According to ML-r2SCAN+rVV10, Al2Zn2Sn3Rh2 (C2/m) has an E_coh of 3.92 eV per atom.
According to ML-r2SCAN, LaAu4Zn (F-43m) has an E_coh of 3.67 eV per atom.
According to ML-r2SCAN, Hf3Zr3Mn2Pd24 intermetallic (I4/mcm) has an E_coh of 5.14 eV per atom.
At the ML-r2SCAN level, Sr4ScHO5 (I-4) shows an E_coh of 5.32 eV per atom.
According to ML-r2SCAN, Hf6SbAsP6 (I4/mmm) has an E_coh of 5.72 eV per atom.
At the ML-r2SCAN+rVV10 level, CPtIn6 (P-6m2) shows an E_coh of 3.69 eV per atom.
According to ML-r2SCAN, ordered Zr0.2Ti0.8Sc (P4/mmm) has an E_coh of 4.39 eV per atom.
According to ML-r2SCAN+rVV10, the vanadium lithium iron oxide V13Li11Fe3O3 (Pc) has an E_coh of 3.98 eV per atom.
At the ML-r2SCAN+rVV10 level, Sr2HfAg4SnSb5 (Amm2) shows an E_coh of 3.56 eV per atom.
At the ML-r2SCAN level, the thallium gallium oxide Tl3GaO6 (Cmc21) shows an E_coh of 3.66 eV per atom.
According to ML-r2SCAN, Ca5MgZn6 intermetallic (Immm) has an E_coh of 1.96 eV per atom.
According to ML-r2SCAN+rVV10, the cesium aluminum tungsten oxide Cs6Al2W3O15 (P2) has an E_coh of 5.61 eV per atom.
At the ML-r2SCAN level, Ti2Pd2SbBi (I-42d) shows an E_coh of 4.27 eV per atom.
At the ML-r2SCAN level, Y8Sc23SO48 (P2) shows an E_coh of 7.07 eV per atom.
At the ML-r2SCAN level, O2YPt6 (P6/mmm) shows an E_coh of 5.72 eV per atom.
At the ML-r2SCAN+rVV10 level, LaYPSe (R3m) shows an E_coh of 5.80 eV per atom.
According to ML-r2SCAN, BaIr2Bi2 intermetallic (P3221) has an E_coh of 4.52 eV per atom.
At the ML-r2SCAN level, LaMg3Os intermetallic (P21/m) shows an E_coh of 3.49 eV per atom.
At the ML-r2SCAN+rVV10 level, Sb2Se (R-3m) shows an E_coh of 2.82 eV per atom.
According to ML-r2SCAN, Ba3MgIn6Au2 intermetallic (P42/mmc) has an E_coh of 2.94 eV per atom.
At the ML-r2SCAN level, potassium pentafluoroantimonate(III) (K2SbF5) (Cmcm) shows an E_coh of 3.93 eV per atom.
According to ML-r2SCAN, Nb3VMn8 (R3m) has an E_coh of 4.12 eV per atom.
According to ML-r2SCAN, AgIn4 intermetallic (I4/m) has an E_coh of 2.46 eV per atom.
At the ML-r2SCAN+rVV10 level, the magnesium zirconium fluoride MgZr6F12 (R-3) shows an E_coh of 5.88 eV per atom.